Estimates from a network trained on simulations for real and hypothetical materials (not calculations):

wurtzite-stannite Cu2ZnSiSe4, missing Se atom (V_Se), in the growth environment that most promotes this defect | ML-r²SCAN with HSE06 band edges (remark: further charges may be stable) | defect formation energy with EF halfway between the VBM and CBM: 2.20 eV
RuSb2(101) (Pnnm) on top of MoSe2(0001) (P6_3/mmc) | ML-r²SCAN+rVV10 (remark: this method failed a lab check) | interfacial work of separation: 0.55 J/m²
LaAgSn (P63mc), (10-10) surface | ML-DFT (r2SCAN) | WF: 2.80 eV
glassy Ti22.8Ta4.7Bi3Al3O66.4 | ML-r²SCAN+rVV10 (remark: a learned potential made the glass) | modulus of elasticity in tension: 112 GPa
Au with Na in solid solution (850 K) | ML-DFT (r2SCAN) | grain-boundary segregation free energy ΔG_seg: -0.22 eV
crystalline Be3Ta on amorphous HfO2 with 2 O/nm² between them | ML-DFT (r2SCAN) (remark: a learned potential made the glass) | unrelaxed interfacial separation energy per unit area: 3.53 J/m²
Ru3V on top of a-HfO2, with 7 interfacial O atoms per nm² | ML-DFT (r2SCAN) (remark: a learned potential made the glass; this method failed a lab check) | effective work function (EWF): 5.01 eV
La3Ag2Au4 (P-4m2) | ML-DFT (r2SCAN) | unscreened plasma frequency: 3.61 eV
Mg2CON2 (C2/c), F-for-O substitution (F_O) | ML-r²SCAN with HSE06 band edges (remark: further charges may be stable) | charge-state transition level (+/0) referenced to the VBM: 3.85 eV
Pt8CuRh2 (Immm) | ML-DFT (r2SCAN) | unscreened plasma frequency: 4.39 eV
In0.25Ga0.75As0.125P0.875/InGaP (In fraction 0.3125) heterostructure, (001) orientation, at the in-plane lattice constant of GaAs | ML-HSE06 with spin–orbit coupling (remark: this method failed a lab check) | Ev(first layer) - Ev(second layer): 0.07 eV
KLi2FeO3 (Pnma), (110) surface, from the bulk band edges | ML-r²SCAN+U | E_vac − E_VBM: 4.22 eV
β-Al1.25In0.5Ga0.25O3/β-(In0.125Ga0.875)2O3 heterostructure, (010) orientation, at the in-plane lattice constant of β-Ga2O3 | an ML model of a dielectric-dependent hybrid with spin–orbit coupling (remark: this method failed a lab check) | Ev(first layer) - Ev(second layer): -0.11 eV
CuSbSeCl (P2_1/c), (001) surface | ML-DFT (r2SCAN) | E_ads(H) from r2SCAN: 0.63 eV
interface between TiAl(101) and TaC(110) (rock salt type) | ML-r²SCAN+rVV10 (remark: this method failed a lab check) | interfacial work of separation: 4.55 J/m²
SrSb2O6(10-12) (P-31m) on top of NiF2(100) (P4_2/mnm) | ML-r²SCAN+rVV10 (remark: this method failed a lab check) | interfacial work of separation: 1.07 J/m²